| Compound | Space group | System | Theory | Result |
|---|---|---|---|---|
| Rh2Ge | P-62m | (10-10) surface | ML-DFT (r2SCAN) | specific surface energy 1.85 J m⁻² |
| 1L-SnS2 contacted by graphite | - | - | ML-r2SCAN+rVV10 | ideal work of separation (unrelaxed) 0.28 J m⁻² |